Predictions of a model fitted to DFT for real and hypothetical materials

compound  symmetry  theory  shear modulus [GPa]
Ti8AgPt6Au3  P-3m1  ML-r²SCAN+rVV10  53
ScHfCu4  P4/mmm  ML-DFT-r2SCAN  53
Sc10Ga3Ge3  P-62m  ML-DFT-r2SCAN  64
Pd2InS3  P-3m1  ML-DFT-r2SCAN  27